Machine-learning estimates, not calculations

| formula | functional | work of separation [J/m²] |
|---|---|---|
| Fm-3m Ni(111) on I41/amd YSi2(001) | surrogate r²SCAN+rVV10 | 3.56 |